Within ML-DFT-HSE06, Mn<sub>3</sub>CoSn<sub>2</sub>V<sub>6</sub>O<sub>24</sub> (P1) is found to have a predicted least direct gap of 1.6 eV. YGe9N13 (Fmmm) was studied in ML-DFT-r2SCAN, where its mean phonon frequency equals 441 cm-1. GdNaPo<sub>2</sub> (R-3m) was studied in ML-DFT-r2SCAN, where its strongest infrared line's intensity equals 478 km/mol. Within ML-DFT-r2SCAN, Pb<sub>2</sub>As<sub>3</sub>O<sub>6</sub>Cl (Cmcm) is found to have a r2SCAN gap without the coupling of 3.5 eV. K3Rb8Th2N3O20 (P1) was studied in ML-DFT-r2SCAN, where its predicted gap slope with log volume equals -0.1 eV. Within ML-DFT-PBEsol, Pb<sub>4</sub>Al<sub>4</sub>Y<sub>3</sub>La (Pmn2<sub>1</sub>) is found to have a Young's modulus of 82 GPa. PuCsP<sub>2</sub>Se<sub>7</sub> (P2<sub>1</sub>/c) was studied in ML-r²SCAN+rVV10, where its magnetisation equals 0.19 T. Ta<sub>2</sub>Au<sub>8</sub>La (C2/m) was studied in ML-DFT-r2SCAN, where its cohesive energy equals 4.6 eV/atom. Within ML-r²SCAN+U, VFeSeO<sub>6</sub> (Pc) (at 300 kelvin) is found to have a frequency below which heat is carried (90%) of 208 cm-1. IrSr<sub>3</sub>O<sub>6</sub> (R-3) was studied in ML-DFT-r2SCAN, where its magnon bandwidth equals 10 meV. Na<sub>3</sub>TiO<sub>3</sub>NH<sub>2</sub> (P-1) was studied in ML-r²SCAN shifted to the HSE06 gap, where its efficiency of an ideal solar cell 0.5 μm thick by direct absorption equals 0 %. Tl<sub>2</sub>BeC<sub>4</sub>O<sub>8</sub> (R-3) was studied in ML-DFT-r2SCAN, where its vibrational free energy (600 K) equals -16 meV/atom. Ca<sub>48</sub>Si<sub>9</sub>Ge<sub>3</sub>Bi<sub>4</sub> (P1) was studied in ML-DFT-r2SCAN, where its states at the Fermi level equals 0.33 per eV per atom. Within ML-r²SCAN+U and HSE06, rhombohedral Ce(HSeO2)3 (R3m) is found to have a largest clamped film e31f of 0.32 C/m². Within ML-DFT-r2SCAN, GaCr<sub>2</sub>Nb<sub>3</sub> (P4<sub>2</sub>/mmc) is found to have a volume of 16 Å³/atom. Within ML-DFT-r2SCAN, RbAuCl<sub>4</sub>O<sub>12</sub> (C2) is found to have a largest thickness coupling k2 of 1.5 %. a Fm-3m magnesium oxide (100)/P4/mmm Ba<sub>2</sub>Nb<sub>5</sub>O<sub>9</sub>(001) stack was studied in ML-r²SCAN+rVV10, where its shortest distance across equals 2.2 Å. Within ML-DFT-r2SCAN, B<sub>3</sub>Zn<sub>2</sub>Ta<sub>4</sub> (C2/m) is found to have a density of 13 g/cm³. Zn<sub>6</sub>Y<sub>9</sub>Ge<sub>4</sub>Sb<sub>8</sub> (P3m1) was studied in ML-DFT-r2SCAN, where its interband ε2 (1.5 eV) equals 14. MgZn(NH2)2F2 (P21) was studied in ML-DD-r²SCANH with spin-orbit coupling, where its excess of the least direct gap over the band gap by DD-r2SCANH equals 0.02 eV. The (100) surface of MnAlF5 (Immm) (from the bulk band edges) was studied in ML-DFT-HSE06, where its electron affinity equals 2.4 eV. Within ML-r²SCAN+U shifted to the HSE06 gap, V<sub>11</sub>TlTiMg<sub>9</sub>O<sub>29</sub> (P-1) is found to have a refractive index at 589 nm of 2.2. SnAgU (P-62m) was studied in ML-DFT-r2SCAN (remark: probably metallic, and in good metals electrons carry most of the heat), where its minimum lattice thermal conductivity equals 0.48 W/(m K). InRbPtP2 (Cmcm) was studied in ML-r²SCAN+rVV10, where its predicted least direct gap equals 0.5 eV. Within ML-DFT-r2SCAN, Pd8BiGa2 (P-6m2) is found to have a formation energy with spin-orbit coupling of -0.4 eV/atom. Within ML-DFT-r2SCAN, Cu<sub>3</sub>Te<sub>4</sub> (Fd-3m) is found to have a vibrational free energy (1000 K) of -501 meV/atom. Within ML-DFT-r2SCAN, BeCdSe<sub>2</sub> (P-3c1) (at 300 kelvin) is found to have a median free path (heat carriers) of 43 nm. AgCd<sub>3</sub>Na<sub>12</sub>I<sub>16</sub>Cl<sub>2</sub> (P2<sub>1</sub>) was studied in ML-r²SCAN+rVV10, where its electron mass (along c) equals 2.8 m_e. Within ML-r²SCAN+rVV10, MoK<sub>2</sub>Br<sub>2</sub>F<sub>4</sub> (I4/m) is found to have an electron mass (in the ab plane) of 24 m_e. Ni<sub>5</sub>Ga<sub>3</sub>Ge<sub>2</sub> (P321) was studied in ML-r²SCAN+rVV10, where its density equals 8.4 g/cm³. Within ML-DFT-r2SCAN, Mg<sub>9</sub>Zr<sub>2</sub>Sc (P4/mmm) is found to have an interband ε2 (3 eV) of 12. Within ML-r²SCAN + SOC, S9H8Cl2O6 (P-1) is found to have a conduction spin splitting of 0 meV.